Surrogate-model predictions for known or invented materials.

Calculations on trigonal Pd₅Au₆ [P3m1, #156] with ML-r²SCAN yield a N(E_F) with SOC of 0.503 per eV per atom.